Estimates, from a fitted model

# ML-estimated thermal conductivity [W/(m K)]; ML-estimated modulus of compression [GPa]
FeAgSn₂S₆, 1.16, 47.1
BaAsS₃, 1.00, 26.9
SrBiPbSe₃F (P4/nmm), 0.70, 44.7
Mn₀.₉₇Fe₀.₀₂Mg₀.₀₀₂₅Ca₀.₀₀₂₅CO₃ (R3̄c), 4.53, 110
RhTl₂, 17.2, 75
Pd₂Mo, 46.9, 227
MgSiN₂Yb₀.₀₀₈Pr₀.₀₁₂O₀.₀₃, 16.8, 179
ZnSiN2Dy0.017La0.003O0.03, 12.1, 201
Mo₀.₀₂W₀.₉₈S₂ (P6₃/mmc), 106, 57
Ba₃Zr₂O₇, 2.33, 130
Zn(YO₂)₂, 6.1, 136
Si₃P₄Ru, 11.8, 128
Na₃Ti₃Te₁₁ (P2₁/c), 0.72, 25.9
SrZn₂Bi₂, 1.86, 44.5
CdC₂, 13.7, 77
CuRu, 47.8, 210
ZnCeV₂, 7.1, 87
Ce₂.₉₇La₀.₀₃Se₄Br, 1.09, 57
CeCd₃As₃, 1.88, 57
Cu₃.₆K₀.₄O₃, 2.07, 95
Yb₂SiO₅, 3.97, 133
AlTlTe₂, 0.61, 23.0
CsGdW₂Se₈ (C2/c), 0.98, 22.4
CdH₄SO₆, 1.29, 35.1
La2O13Sn2W3, 2.01, 76
K₃NbSe₄, 0.93, 17.1
Na₃BiS₃, 0.91, 25.7
Na4DyFePtO7, 2.38, 106
Ca₀.₉₉Mg₀.₀₁CO₃, 2.31, 71
Rb₄Bi₂O₅ (Cm), 0.90, 25.1
BrCl, 1.24, 7.5
Sn3Bi, 15.7, 47.1